According to ML-DFT (r2SCAN), Pt2Sc (No. 62) (remark: without LO-TO splitting) has a highest optical phonon frequency at Γ of 240 cm⁻¹. According to ML-DFT (r2SCAN), the La6O12W(01-12) surface (No. 148) has an ionization potential (IP) of 4.62 eV.